ML-r2SCAN and HSE06 predicts that Ti4Fe4As2O19 in P-31c has a static dielectric constant of 32.9.
ML-r2SCAN meta-GGA predicts that a neutral nitrogen vacancy in PdZr3N in C222_1, No. 20 (N-rich) has a formation energy of 4.42 eV.
ML-r2SCAN+rVV10 predicts that amorphous Ta42Hf31N27 oxide (remark: a learned potential made the glass) has a density of 7.18 g/cm³.
ML-r2SCAN meta-GGA gives the (111) face of Mg2BaSe3 in Cmcm, No. 63 a surface energy of 0.45 J/m².
ML-r2SCAN+rVV10 predicts that monolayer BiOBr on IrO2(110) has a unrelaxed work of separation of 0.74 J/m².
ML-r2SCAN+rVV10 gives Ta6RbCl11 in P6_322, No. 182 a hole mass of 5.1 m_e.
ML-r2SCAN meta-GGA predicts that the (221) surface of TiMnAu2 in Fm-3m has a work function of 4.20 eV.
ML-r2SCAN+rVV10 with HSE06 band edges predicts that O on S's site in GeSb2S4 in R3m (in the growth that favours it most) (remark: further charges may be stable) has a formation energy with Fermi level in mid gap of 0.65 eV.
ML-r2SCAN meta-GGA gives Pt3Si on ZnSe(110) an interface energy of 1.08 J/m².
ML-r2SCAN with HSE06's shift predicts that a-Sb19Te40Se41 (at.%) (remark: a learned potential made the glass; this method failed a lab check) has an estimated Tauc gap of 0.73 eV.
ML-r2SCAN+rVV10 gives the iridium (111)/ditantalum silicide (101) (CuAl2 type) interface (remark: this method failed a lab check) a work of separation of 5.41 J/m².
ML-r2SCAN meta-GGA gives the (001) face of BrPF6 in P4_2/mcm, No. 132 (from the bulk band edges) an ionization potential of 9.08 eV.